Estimates, from a fitted model

# ML-estimated volume modulus [GPa]; ML-estimated Debye temperature [kelvins]
CH3O3Br3: 11 168
CaNa2F4: 52 455
Cr2H: 200 661
Ir0.94Rh0.06: 350 412
Ni5Eu2Sb2P: 90 241
Er2BaAl2O7 (I4/mmm): 170 524
Bi4MgSe7: 47 183
NaCoCO3F: 69 445